Estimated by a model fitted to DFT

ZnO in P63mc, Ag migration by the interstitial mechanism, wurtzite, charge +2 by estimated HSE06 => energy barrier for diffusion (excluding formation) 0.54 eV
3C-SiC in F-43m, Cu at a C site next to substitutional Mg on the C sublattice by surrogate HSE06 => fixed-charge binding energy (q = +1) 2.19 eV
HfZrO4 in Pc, complex of a vacant Hf site and the Ge-on-Zr substitution at nearest-neighbour separation, an ordered alloy by ML-HSE06 => neutral-state association energy 0.6 eV
La2O3, Ta interstitial [+1], hexagonal by surrogate r2SCAN => migration barrier 1.47 eV
cubic Sc2O3 in Ia-3, Na_i interstitial beside a Ga_O substitution by surrogate HSE06 (remark: shallow levels aren't counted) => thermodynamic charge transition level (+4/+2) from the valence band 2.54 eV
rutile SnO2, Cl_O-Sr_Sn complex by ML-estimated HSE06 => binding energy when E_F lies at mid-gap 1.33 eV
wurtzite BeO, N at an O site next to a vacancy on the Be site by surrogate HSE06 (remark: shallow levels aren't counted) => transition level for 0/-1 relative to the VBM 2.65 eV
monoclinic ZrO2 in P21/c, Ge substituting for Zr adjacent to an extra Co atom between lattice sites by ML-estimated HSE06 (remark: shallow levels aren't counted) => energy of the +1/-1 transition above the valence band top 3.52 eV
Pt, Ge on the Pt site paired with a Pt vacancy, fcc by surrogate r2SCAN => migration barrier 0.89 eV
Ge in Fd-3m, interstitial chromium diffusion, diamond-cubic, charge 0 by ML-predicted HSE06 => rate-limiting migration barrier 0.63 eV
monoclinic Ga2O3, Ge on the Ga sublattice in the first coordination shell of the Ga interstitial by ML-HSE06 => pair binding energy at total charge +4 -1.07 eV
α-quartz SiO2, Al substituting for Si paired with a missing Si atom by ML-estimated HSE06 (remark: shallow levels aren't counted) => -1/-2 level, VBM-referenced 4.63 eV
HfO2 in Pca21, C interstitial [+2], polar orthorhombic by ML-predicted r2SCAN => hopping barrier for long-range diffusion 1.07 eV
GaSb in F-43m, vacancy-mediated Ag_Ga (V_Ga partner) [-1], zinc-blende by ML-HSE06 => migration barrier 1.73 eV
α-Al2O3, complex of a rhenium atom occupying an aluminum site and a V_O vacancy by ML-estimated HSE06 => binding energy for E_F pinned at mid-gap 1.52 eV
hafnon, HfSiO4, single Ba atom replacing Si next to the Mo-on-Hf substitution by ML-HSE06 => Fermi-level-dependent binding energy at the valence band's top -0.76 eV